ML-PBEsol with spin–orbit coupling gives MgCuN [F-43m] a bulk resistivity at room temperature of 32.5 uOhm cm.

ML-r2SCAN meta-GGA gives BaRaGa₂Pt [P4mm] a formation enthalpy of -0.62 eV/atom.

ML-r2SCAN+rVV10 predicts that the Pd₃Pb₃Pt₄(101̄1) surface [R3̄] has an E_vac − EF of 4.51 eV.

ML-r2SCAN+rVV10 with HSE06 band edges predicts that R-3m La2GeI2(0001) on R-3c TeO3(10-11) has a valence band offset Ev(La₂GeI₂) − Ev(TeO₃) of 2.99 eV.

ML-r2SCAN+rVV10 gives K₂CdI₄ [Pnma] (remark: without LO-TO splitting) a maximum zone-center phonon frequency (no LO-TO splitting) of 164 1/cm.

ML-HSE06 with spin–orbit coupling predicts that the InₓGa₁₋ₓSb (x = 0.3125)/In₀.₂₅Al₀.₇₅As₀.₃₁₂₅Sb₀.₆₈₇₅ heterojunction on ZnTe(001) (remark: this method failed a lab check) has a conduction band offset Ec(In₀.₂₅Al₀.₇₅As₀.₃₁₂₅Sb₀.₆₈₇₅) − Ec(In₀.₃₁₂₅Ga₀.₆₈₇₅Sb) of 0.49 eV.

ML-r2SCAN meta-GGA gives the Ta₂Nb₇Pt₇C₁₅(101̄0) surface [P6̄2c] an E_vac − EF of 4.63 eV.

ML-HSE06 hybrid DFT gives Al on Zn's site in Zn2Ge2AsP3 [C2] (remark: further charges may be stable) an E(0/1+) - E_VBM of 1.75 eV.

ML-r2SCAN with HSE06 band edges predicts that As on Te's site in Co2Ge3Te3 [R-3] (remark: further charges may be stable) has an E(1−/0) - E_VBM of 0.00 eV.

ML-r2SCAN+U gives Na5Mn2AlF12 [P21/c] (at 300 K) a κL (isotopically pure) of 1.20 W/(m K).

ML-HSE06 with spin–orbit coupling gives the Ge₁₋ₓSnₓ (x = 0.09375)/Si₁₋ₓGeₓ (x = 0.0625) heterojunction on In₀.₇₅Ga₀.₂₅P(110) (remark: this method failed a lab check) a valence band offset Ev(Ge₀.₉₀₆₂₅Sn₀.₀₉₃₇₅) − Ev(Si₀.₉₃₇₅Ge₀.₀₆₂₅) of 0.58 eV.

ML-r2SCAN+rVV10, quasi-harmonic to first order gives Rb₂ZrBi₂ [Ibam] an average linear CTE at 300 K (r2SCAN) of 21.1 ×10⁻⁶ K⁻¹.

an ML model of the study of a defect (r2SCAN, against HSE06's band edges, with one trapped carrier's self-interaction removed) predicts that Naᵢ in Ga₂GeO₅ [P2₁/c] (remark: further charges may be stable) has a defect formation energy at mid-gap under the most favorable growth conditions of 0.64 eV.

an ML model of a dielectric-dependent hybrid with spin–orbit coupling gives the potassium tantalate/strontium stannate heterojunction on La₀.₅Bi₀.₅In₀.₅Lu₀.₅O₃(001) (remark: this method failed a lab check) a conduction band offset Ec(SrSnO₃) − Ec(KTaO₃) of -0.06 eV.

ML-r2SCAN with HSE06's shift gives amorphous Co88Si12 oxide (remark: a learned potential made the glass; this method failed a lab check) an estimated Tauc gap of 3.74 eV.

ML-r2SCAN+rVV10 with HSE06 band edges gives ML MoSi₂N₄ contacted by bismuth(011̄2) (remark: this method failed a lab check) a barrier height ΦBn of 0.38 eV.